Machine-learning estimates, not calculations

Calculations on a C–S defect pair (CO–SO) in alpha-quartz GeO$_{2}$ with ML-estimated HSE06 yield a pairing energy for C$_{\mathrm{O}}$[+1] + S$_{\mathrm{O}}$[0] ⇌ (C$_{\mathrm{O}}$–S$_{\mathrm{O}}$)[+1] (> 0 is attractive) of 1.85 eV.